Formula & Theory & Schottky barrier height for electrons [eV] \\
\hline
Li(110)/SnO2(110) (rutile structure) interface & ML-r2SCAN+rVV10 with HSE06 band edges & -0.6 \\
Pd(111)/SnO(001) (litharge structure) interface & ML-r2SCAN+rVV10 with HSE06 band edges & -0.1 \\
Mo(110)/SiC(10−10) (4H structure) interface & ML-r2SCAN+rVV10 with HSE06 band edges & 1.6 \\
RuAl(110)/SiC(11−20) (4H structure) interface & ML-r2SCAN+rVV10 with HSE06 band edges & 1.6 \\